ML-HSE06 gives Nb1 O32 Te7 Zr8 (space group C2/m) an estimated Eg of 1.56 eV. ML-r2SCAN gives Ca2 Cu3 Ge4 Ti1 (space group P-4m2) an intraband plasma frequency of 3.54 eV.